Estimated by a model fitted to DFT

Within surrogate hybrid DFT (HSE06), a Mg–Cu defect pair (Mg_Hf–Cu_i) in o-hafnium(IV) oxide (Pca21) (remark: shallow levels aren't counted) is found to have a (+1/+2) level's depth below the conduction band minimum of 5.61 eV.